Interstitial Be (Be_{i}) diffusion in BeGeO3 in P4mm (ion charge: 2, path: the easiest) was studied in ML-r2SCAN on a learned potential's paths, where its diffusion barrier equals 0.91 eV.
Within ML-HSE06 on a learned potential's paths, Sc vacancy diffusion in O14Sc3Ta2Y3 in C222_1 (ion charge: 3, path: the easiest) is found to have a diffusion barrier of 2.21 eV.
Within ML-r2SCAN on a learned potential's paths, Hf vacancy diffusion in bcc Hf (path: the easiest) is found to have a diffusion barrier of 0.54 eV.
Ag vacancy diffusion in Ag2Ca2F2SSe in P4mm (ion charge: 1, path: the easiest) was studied in ML-HSE06 on a learned potential's paths, where its diffusion barrier equals 0.01 eV.
Ne vacancy diffusion in Ne in Fm-3m (path: the easiest) was studied in ML-HSE06 on a learned potential's paths, where its diffusion barrier equals 0.07 eV.
Within ML-HSE06 on a learned potential's paths, interstitial N (N_{i}) diffusion in KNO in Imm2 (ion charge: 3, path: the easiest) is found to have a diffusion barrier of 0.65 eV.
Within ML-r2SCAN on a learned potential's paths, interstitial Ag (Ag_{i}) diffusion in hocartite (Ag2FeS4Sn) (ion charge: 1, path: the easiest) is found to have a diffusion barrier of 0.08 eV.
Interstitial N (N_{i}) diffusion in Hf2N3Y2 in C2/m (path: the easiest) was studied in ML-r2SCAN on a learned potential's paths, where its diffusion barrier equals 1.13 eV.